Compound & Space group & System & Functional & Result \\
\hline
ordered ScAgSn$_{0.6}$Ge$_{0.4}$S$_{4}$ & Imma & 300 K & ML-r2SCAN+rVV10 & κ$_{L}$ (isotopically pure) 1.38 W/mK \\
DyNaF$_{4}$ & Pnma & - & ML-r²SCAN & average LTC at 300 K excluding isotope scattering, from r2SCAN Boltzmann transport calculations 2.23 W/mK \\